Surrogate-model predictions

{"compound": "monoclinic HfO2", "space_group": "P21/c", "system": "Ti on Hf's site next to interstitial vanadium (V, which isn't a vacancy)", "method": "ML-estimated HSE", "binding energy (positive if they attract) (Fermi level at the host's own trapped hole's level) [eV]": 0.29}
{"compound": "h-boron nitride", "system": "pair made of a Zn atom occupying a B lattice site and a H interstitial defect", "method": "surrogate HSE", "remark": "shallow levels aren't counted", "transition level below conduction band (0/-2) [eV]": 0.95}
{"compound": "cassiterite (tin(IV) oxide)", "system": "pair made of a Mg atom occupying a Sn lattice site and a Ta atom occupying a Sn lattice site", "method": "ML-HSE", "remark": "shallow levels aren't counted", "transition level above valence band (+1/0) [eV]": 0.52}
{"compound": "HfZrO₄ (hafnium zirconate)", "space_group": "Pc, no. 7", "system": "pair made of an As atom occupying an O lattice site and a Sb atom occupying a Hf lattice site, an ordered alloy", "method": "ML-estimated HSE", "binding energy (positive if they attract) (between neutral defects) [eV]": 2.78}
{"compound": "alpha-aluminium oxide", "system": "pair made of an O vacancy and a vanadium interstitial defect", "method": "surrogate HSE", "binding energy (positive if they attract) (v_O(0) + vanadium_i(-1) → v_O–vanadium_i(-1)) [eV]": 2.69}
{"compound": "β-trisilicon tetranitride", "system": "pair made of a B atom occupying a Si lattice site and a Si vacancy", "method": "estimated HSE", "binding energy (positive if they attract) (B_Si(-1) + v_Si(0) → B_Si–v_Si(-1)) [eV]": 0.75}
{"compound": "alpha-quartz SiO2", "space_group": "P3221", "system": "C on O's site next to Fe on Si's site", "method": "ML-predicted HSE", "binding energy (positive if they attract) (Fermi level at mid-gap) [eV]": 0.93}
{"compound": "zinc-blende indium monophosphide", "system": "pair made of an As atom occupying an In lattice site and a Te atom occupying a P lattice site", "method": "ML-HSE", "binding energy (positive if they attract) (Fermi level at the valence band's top) [eV]": -0.77}